## MnGe(CrO$_3$)$_2$ (space group R$\bar{3}$), (10$\bar{1}$4) slab, from the bulk band edges
ML-r2SCAN+U results
ionization energy: 6.35 eV

## Li$_6$YAs$_3$ (space group P31m)
ML-DFT (r2SCAN) results
formation energy: -0.98 eV per atom

## rock-salt MgO (100) with a cubic CoSi (110) overlayer
ML-r2SCAN+rVV10 with HSE06 band edges results
remark: this method failed a lab check
electron barrier: 3.36 eV

## LiMgAsO$_4$ (space group P2$_1$/c), lithium interstitial (Li$_{i}$), Δμ at the growth limit of lowest defect ΔH$_f$
ML-r2SCAN with HSE06 band edges results
remark: further charges may be stable
formation energy with Fermi level in mid gap: 0.36 eV

## ThTa$_2$O$_7$ (space group Imma), evaluated at temperature T = 300 K
ML-DFT (r2SCAN) results
isotopically pure lattice thermal conductivity: 3.7 W/(m K)

## SrCa$_2$P$_2$ (space group P$\bar{3}$m1)
ML-r2SCAN+rVV10 results
remark: without LO-TO splitting
highest zone-center phonon: 269 cm⁻¹

## Cs$_2$CaHfO$_4$ (space group I$\bar{4}$)
ML-PBE0 results
static dielectric constant: 9.7

## P-3m1 PtS2(0001) on C2/m Ga2O3(100)
ML-r2SCAN+rVV10 results
remark: this method failed a lab check
work of separation: 0.42 J/m²

## AlOF (space group P4$_2$/mmc), (101) slab
ML-DFT (r2SCAN) results
ionization energy: 8.47 eV

## LaBi$_3$Ti$_3$O$_{12}$ (space group Pc)
ML-DFT (r2SCAN) results
static dielectric constant: 86

## ZrAs$_8$O$_{18}$ (space group C2/c)
ML-DD-r2SCANH with spin-orbit coupling results
predicted band gap: 6.37 eV

## Nb$_3$VSb$_{16}$Pt$_4$ (space group P2/c), (100) slab
ML-DFT (r2SCAN) results
adsorption energy of H by r2SCAN: -0.08 eV

## Ni$_7$B$_3$ (space group P6$_3$mc), (10$\bar{1}$3) slab
ML-r2SCAN+rVV10 results
work function: 4.94 eV

## ZnUO$_4$ (space group Cmmm)
ML-DFT (r2SCAN) results
formation energy: -2.71 eV per atom

## Y$_5$Rh$_2$Ir (space group I4/mcm)
ML-DFT (r2SCAN) results
plasma frequency: 2.33 eV

## amorphous Ga$_{0.6}$Be$_{0.4}$O$_{0.79}$N$_{0.34}$/4H-SiC
ML-r2SCAN with hybrid band edges results
remark: a learned potential made the glass; this method failed a lab check
electron barrier: -0.46 eV

## amorphous Si12Sb17S71
ML-hybrid DFT (HSE06) results
remark: a learned potential made the glass
predicted gap without tail states: 2.58 eV

## K$_6$EuI$_8$ (space group Fm$\bar{3}$m)
ML-r2SCAN+rVV10 results
electron effective mass: 0.45 electron masses

## BaGeTeO6 (space group P312), Ge and Te on each other's sites, charge: 0
ML-DFT (r2SCAN) results
energy to exchange two nearby atoms: 1.38 eV

## β-Ga$_{0.5}$Al$_{1.5}$O$_3$/β-AlGaO$_3$ interface on a (010) β-In$_{0.25}$Ga$_{1.75}$O$_3$ substrate
an ML model of a dielectric-dependent hybrid with spin–orbit coupling results
remark: this method failed a lab check
hole barrier from the first layer into the second: -0.12 eV

## ScAlB3 (space group Cmcm)
ML-r2SCAN, quasi-harmonic to first order results
mean linear thermal expansion at 300 K by r2SCAN: 7.3 10⁻⁶/K

## Ba$_2$MgAl$_2$As$_4$ (space group C2/m), aluminum-site vacancy (V$_{Al}$)
ML-r2SCAN+rVV10 with HSE06 band edges results
remark: further charges may be stable
transition level above valence band (0/-1): 0.06 eV

## amorphous TeNbZrO$_x$ (Te:Nb:Zr = 60:35:5)
ML-r2SCAN+rVV10 results
remark: a learned potential made the glass
Young's modulus: 56 GPa

## Y$_2$Cu$_3$Pt$_5$ (space group Ibam)
ML-r2SCAN, quasi-harmonic to first order results
mean linear thermal expansion at 300 K by r2SCAN: 11.0 10⁻⁶/K

## Sr$_6$(GaAs$_4$O$_{16}$)(AsO$_4$) (space group I$\bar{4}$c2)
ML-hybrid DFT (HSE06) results
electronic permittivity: 2.86

## NaIrCu$_2$Sb$_2$S$_6$ (space group Pmn2$_1$)
ML-r2SCAN+rVV10 results
predicted band gap: 0.98 eV

## Ni$_2$TiS$_3$ (space group P2$_1$/m)
ML-DFT (r2SCAN) results
shear modulus: 17.8 GPa

## AgGaP$_2$Se$_6$ (space group P$\bar{3}$1c), carbon on the selenium site (C$_{Se}$)
ML-hybrid DFT (HSE06) results
remark: further charges may be stable
transition level above valence band (0/-1): 0.73 eV

## K$_3$Rb$_3$CaI$_4$Br$_4$ (space group P$\bar{1}$)
ML-r2SCAN+rVV10 results
hole mass: 5.2 m_e

## amorphous ZnWSiGeO$_x$ (Zn:W:Si:Ge = 60:15:15:10)
ML-r2SCAN+rVV10 results
remark: a learned potential made the glass
density: 5.22 g/cm³

## Ta$_3$V$_8$Al (space group R3m), (11$\bar{2}$0) slab
ML-DFT (PBEsol) results
work function: 3.94 eV

## Tb$_3$Gd$_2$Ni$_{10}$B$_{10}$Mo$_2$C$_3$ (space group Amm2)
ML-DFT (r2SCAN) results
plasma frequency: 2.38 eV